Y2Si2S7 (Pnma), (100) surface, from the bulk band edges by ML-HSE06 hybrid DFT → ionization potential (IP) 7.13 eV
Na₂Ca₂H₃F₃ (No. 6), (100) face, from the bulk band edges by ML-HSE06 hybrid DFT → ionization potential (IP) 5.61 eV
K₂Cu₄S₃ (No. 12), (110) face, from the bulk band edges by ML-HSE06 hybrid DFT → ionization potential (IP) 3.52 eV
Cu₂Pb₃O₈ (No. 12), (110) face, from the bulk band edges by ML-HSE06 hybrid DFT → ionization potential (IP) 7.55 eV
Sr3NiPd2F12 (I4/mcm), (112) surface, from the bulk band edges by ML-r2SCAN meta-GGA → ionization potential (IP) 6.43 eV
InCoVF₆ (No. 15), (201) face, from the bulk band edges by ML-HSE06 hybrid DFT → ionization potential (IP) 5.77 eV
Ag5LaO4 (P21/c), (001) surface, from the bulk band edges by ML-r2SCAN meta-GGA → ionization potential (IP) 5.26 eV
CsIn₂AsSe₂ (No. 115), (116) face, from the bulk band edges by ML-HSE06 hybrid DFT → ionization potential (IP) 5.02 eV
BaYAuSe₂S (No. 63), (130) face, from the bulk band edges by ML-r2SCAN+rVV10 → ionization potential (IP) 4.30 eV
Rb₂ThCl₈ (No. 12), (131̄) face, from the bulk band edges by ML-HSE06 hybrid DFT → ionization potential (IP) 7.99 eV
Ca₂TiO₄ (No. 70), (111) face, from the bulk band edges by ML-r2SCAN meta-GGA → ionization potential (IP) 4.45 eV
La2SiO4 (Pm), (10-1) surface, from the bulk band edges by ML-HSE06 hybrid DFT → ionization potential (IP) 3.54 eV